# Values estimated by a neural network for possibly hypothetical materials

LaY2Th3PaO13 (space group R-3), (01-12) surface | ML-r2SCAN | directionally averaged tensile surface stress: 1.14 N/m